1. LaAl2GePd2C in I4/mmm: ML-r2SCAN elastic tensor component C66 60.1 GPa
2. Ba12Sr3Ca in No. 123: ML-r2SCAN elastic tensor component C66 8.8 GPa
3. Ga3Co4Ni2As3Ir3 in P4/mmm: ML-r2SCAN elastic tensor component C66 63.4 GPa
4. C3H5N2KO4Se in No. 14: ML-r²SCAN+rVV10 elastic tensor component C66 10.7 GPa
5. HoPtTa in No. 62: ML-r2SCAN elastic tensor component C66 59.8 GPa
6. Zr2NiSnCu2Ga2 in No. 115: ML-r2SCAN elastic tensor component C66 45.6 GPa
7. Mg6Zn2Cr4Ni15Pt5 in Cmm2: ML-r2SCAN elastic tensor component C66 83.5 GPa
8. VCrP2Se6S2F2 in No. 2: ML-r²SCAN+U elastic tensor component C66 16.1 GPa
9. SrRu2(PGa4)3 in No. 120: ML-r²SCAN+U elastic tensor component C66 52.7 GPa
10. Ir2Pt3In2 in No. 12: ML-r2SCAN elastic tensor component C66 79.8 GPa
11. Ni9Sn3Ge6W8S34 in No. 111: ML-r²SCAN+rVV10 elastic tensor component C66 36.3 GPa
12. AgP10N2H8Cl4 in No. 2: ML-r²SCAN+rVV10 elastic tensor component C66 6.8 GPa
13. C3H9Cl3GaOAs in No. 9: ML-r²SCAN+rVV10 elastic tensor component C66 4.0 GPa
14. Zn2Ga2IrRh in No. 12: ML-r2SCAN elastic tensor component C66 78.5 GPa
15. HgF6 in No. 2: ML-r²SCAN+rVV10 elastic tensor component C66 6.0 GPa
16. CdCuV2O7 in P2/c: ML-r2SCAN elastic tensor component C66 33.0 GPa
17. Y2Pt4Zn3V in No. 115: ML-r2SCAN elastic tensor component C66 55.0 GPa
18. MnAu6Sn in No. 12: ML-r2SCAN elastic tensor component C66 24.2 GPa
19. Na2BeGe in Cmcm: ML-r2SCAN elastic tensor component C66 14.8 GPa
20. Zn2CoPt6 in No. 69: ML-r2SCAN elastic tensor component C66 100.9 GPa
21. LaPrMg11Zn2Ga3 in No. 12: ML-r2SCAN elastic tensor component C66 38.0 GPa
22. Bi4O5S in No. 8: ML-r²SCAN+rVV10 and r²SCAN elastic tensor component C66 24.2 GPa
23. SbVF4 in C2/c: ML-r²SCAN+U elastic tensor component C66 17.1 GPa
24. TlCu2Se2 in No. 139: ML-r2SCAN elastic tensor component C66 16.5 GPa
25. Cr5MoFe2 in I4/mmm: ML-r2SCAN elastic tensor component C66 100.5 GPa
26. InSnSe in Pnma: ML-r2SCAN elastic tensor component C66 19.0 GPa
27. MnRu2AuC in No. 123: ML-r2SCAN elastic tensor component C66 102.9 GPa
28. Sc3Mg2Al in No. 123: ML-r2SCAN elastic tensor component C66 59.1 GPa
29. Sc6C2SeS3 in No. 12: ML-r2SCAN elastic tensor component C66 78.0 GPa
30. Y6InBi in No. 123: ML-r2SCAN elastic tensor component C66 36.5 GPa
31. Ca4PtAu3 in No. 25: ML-r2SCAN elastic tensor component C66 31.3 GPa
32. Y2NiAgGa4 in No. 38: ML-r2SCAN elastic tensor component C66 87.5 GPa